Task: estimate the ML-r2SCAN+rVV10 result for AlSb in No. 136.
Answer: hole mass 0.50 m_e

Q: What does ML-r2SCAN give for KOsBeH7 in P63mc?
A: The hole mass is 10.4 m_e.

Task: estimate the ML-r2SCAN+rVV10 result for LiMg4Se2S2Cl in No. 6.
Answer: hole mass 1.37 m_e

Task: estimate the ML-r2SCAN result for Pb2ZrTiO6 in No. 8.
Answer: hole mass 0.66 m_e

Task: estimate the ML-r2SCAN+rVV10, averaged at 300 K result for K2AlGaO4 in I-42d.
Answer: mean hole mass 3.5 mₑ

Q: What does ML-r2SCAN+rVV10 give for C14H18CoO6 in No. 14?
A: The hole mass is 17.9 m_e.

Q: What does ML-r2SCAN give for MnGaAlSe4 in No. 91?
A: The hole mass is 1.01 m_e.

Q: What does ML-r2SCAN+rVV10 give for Ge12H16N6O20Zn in P-1?
A: The hole mass is 7.9 m_e.

Task: estimate the ML-r2SCAN result for Co2GeSe4 in No. 62.
Answer: hole mass 1.48 m_e

Q: What does ML-r2SCAN give for GdAg2InO4 in No. 164?
A: The hole mass is 2.12 m_e.

Q: What does ML-r2SCAN give for Co6VMoSe8 in No. 1?
A: The hole mass is 4.2 m_e.

Q: What does ML-r2SCAN+U give for GaSeN4 in No. 109?
A: The hole mass is 1.79 m_e.

Q: What does ML-r2SCAN give for BaCoZr2N4 in No. 160?
A: The hole mass is 2.87 m_e.

Q: What does ML-r2SCAN give for Y3Ag6Bi3Se8S4 in No. 1?
A: The hole mass is 0.57 m_e.

Q: What does ML-r2SCAN+rVV10 give for GdLu2BiAs2Cl6 in No. 147?
A: The hole mass is 0.87 m_e.

Task: estimate the ML-r2SCAN result for Gd3Mg2Si3O11N in No. 70.
Answer: hole mass 6.6 m_e

Task: estimate the ML-r2SCAN+rVV10 result for CrHfTiO7 in No. 147.
Answer: hole mass 4.7 m_e

Q: What does ML-r2SCAN give for Y5O4(SeO3)2Br3 in No. 12?
A: The hole mass is 3.9 m_e.

Task: estimate the ML-r2SCAN result for Ra2YSbO6 in Fm-3m.
Answer: hole mass 2.57 m_e

Q: What does ML-r2SCAN+rVV10 give for YSb3S6 in No. 201?
A: The hole mass is 2.06 m_e.

Q: What does ML-r2SCAN give for ZnP2N4 in R-3?
A: The hole mass is 1.87 m_e.

Q: What does ML-r2SCAN+rVV10 give for ZnB2Se4 in No. 174?
A: The hole mass is 0.83 m_e.

Q: What does ML-r2SCAN give for Tm2Ti2AlSe2O6 in No. 2?
A: The hole mass is 7.3 m_e.

Task: estimate the ML-r2SCAN+U result for FeAlWO6 in No. 163.
Answer: hole mass 2.45 m_e

Q: What does ML-r2SCAN+rVV10 give for C11H14FNO3 in No. 4?
A: The hole mass is 11.0 m_e.

Task: estimate the ML-r2SCAN result for Sr3CrIrO6 in No. 15.
Answer: hole mass 4.2 m_e

Task: estimate the ML-r2SCAN result for Y12Bi3PO28 in No. 12.
Answer: hole mass 5.3 m_e

Task: estimate the ML-r2SCAN+rVV10 result for BPH6 in No. 31.
Answer: hole mass 2.21 m_e

Task: estimate the ML-r2SCAN result for Tl3NbSe2S2 in No. 35.
Answer: hole mass 0.81 m_e

Q: What does ML-HSE06 with spin-orbit coupling where it matters, averaged at 300 K, over all directions give for BiCu2SbS4 in No. 8?
A: The mean hole mass in HSE06 is 0.91 mₑ.

Task: estimate the ML-r2SCAN+rVV10 result for C9H10BF3Ag3P in P21.
Answer: hole mass 2.28 m_e

Q: What does ML-r2SCAN give for Ba3VAsIr3O15 in No. 2?
A: The hole mass is 6.8 m_e.